Predictions of a model fitted to DFT for known or invented materials (not calculations):

Calculations on Na2MgNpSe4 in P2/m with ML-DD-r2SCANH with spin-orbit coupling yield a predicted bandgap of 2.19 eV.